Provenance: each value below was estimated by a machine-learned model emulating the named method, and none was calculated or measured. Some random noise has been added.

For reference, the ML-estimated hybrid DFT (HSE06) pair binding energy for neutral pair from neutral constituents (energy released on pairing) for substitutional N on the C site adjacent to substitutional Hf on the Si site (NC–HfSi) in 3C-silicon carbide (F-43m) is 1.5 eV.
For a tin–zirconium defect pair (Sn_Ga–Zr_Ga) in beta-gallium(III) oxide, the binding energy of the complex for neutral pair from neutral constituents (positive = bound) at the ML-estimated hybrid DFT (HSE06) level of theory is 0.4 eV.
Density functional theory with ML-estimated hybrid DFT (HSE06) puts the pairing energy (energy released on pairing) for neutral pair from neutral constituents for Ti on Ga's site next to interstitial Cr in β-Ga2O3 (C2/m) at about 0.0 eV.
The binding energy (neutral defects, > 0 is attractive) for the complex formed by a vacant Sb site and a Cr-on-Ga substitution in GaSb, according to ML-estimated hybrid DFT (HSE06), is 1.02 eV.
In this work, the association energy for neutral pair from neutral constituents (isolated defects minus complex) for the Zr_i-Ni_i complex in zinc-blende indium(III) phosphide at the ML-estimated hybrid DFT (HSE06) level is 0.7 eV.
Q: What is the ML-estimated hybrid DFT (HSE06) E_bind (energy cost of separating the pair) for neutral pair from neutral constituents for the Al_i-As_Si associate in β-Si3N4? A: 3.45 eV.
Based on ML-estimated hybrid DFT (HSE06), the binding energy (neutral defects, positive = bound) for the As_In–Si_In complex in bixbyite indium(III) oxide (Ia-3) is estimated at about -0.2 eV.
The ML-estimated hybrid DFT (HSE06) data give the pairing energy for neutral defects (positive if bound) for the As–F complex ($\mathrm{As_{O}}$–$\mathrm{F_{O}}$) in rutile (titanium dioxide) as 0.7 eV.
The entry for As on O's site next to As on Zr's site in monoclinic ZrO2 (P21/c) records the ML-estimated hybrid DFT (HSE06) binding energy (positive if they attract) (between neutral defects) as 3.8 eV.
With ML-estimated hybrid DFT (HSE06), the complex binding energy (energy cost of separating the pair) for neutral defects for a chromium atom occupying a gallium lattice site paired with chromium in an interstitial position (Cr_Ga–Cr_i) in CuAu-type InGaAs2 (ordered alloy structure) is 1.9 eV.
The ML-estimated hybrid DFT (HSE06) prediction for the complex binding energy (neutral defects, energy cost of separating the pair) of a missing W atom complexed with a Cl dopant on a Se site in 2H-tungsten diselenide is 1.66 eV.
The ML-estimated hybrid DFT (HSE06) functional places the Eb for neutral pair from neutral constituents (energy cost of separating the pair) for Cu on Zr's site next to P on O's site in ZrSiO4 (I41/amd) at 5.1 eV.
ML-estimated hybrid DFT (HSE06) pairing energy (energy cost of separating the pair) for neutral defects for the (Se$_{\mathrm{S}}$ + V$_{\mathrm{S}}$) complex in zinc blende ZnS (F-43m, no. 216): about 0.34 eV.
In ML-estimated hybrid DFT (HSE06), the Eb (energy released on pairing) for neutral defects associated with a bismuth dopant on a carbon site complexed with the cobalt interstitial (Bi_C–Coᵢ) in 3C-silicon carbide is about 0.10 eV.
Entry for As$_{Ce}$–H$_{O}$ in ceria (CeO$_{2}$) (No. 225): ML-estimated hybrid DFT (HSE06) binding energy (positive if they attract) (between neutral defects) = 2.3 eV.
ML-estimated hybrid DFT (HSE06) | B on Ti's site next to interstitial Cr in rutile TiO2 (P42/mnm) | binding energy for neutral defects (isolated defects minus complex) | 3.80 eV
When interstitial S next to interstitial vanadium in 2H-WSe2 (P63/mmc) is treated with ML-estimated hybrid DFT (HSE06), the binding energy (positive if they attract) (between neutral defects) is 1.74 eV.
Density functional theory with ML-estimated hybrid DFT (HSE06) puts the binding energy E<sub>b</sub> for neutral defects (energy cost of separating the pair) for a complex of substitutional platinum on the nitrogen site and substitutional phosphorus on the oxygen site in sinoite (N<sub>2</sub>OSi<sub>2</sub>) at 0.7 eV.
